Estimates, from a fitted model

For each compound: ML-estimated volume per atom [Å³]; ML-estimated Debye characteristic temperature [K]
Eu2IrPd3: 19.02, 193
K1.5Rb0.5ZnSn2Se6: 30.4, 161
NdFeAsO0.82F0.18: 17.00, 314
Ba2NdO5: 17.07, 318
Mn3PrPb4N12: 14.61, 275
Ga6Cu9Ti2O22: 10.86, 482
KNi3Se2BrO9: 14.23, 347
Cs3GdSe3O12: 19.24, 213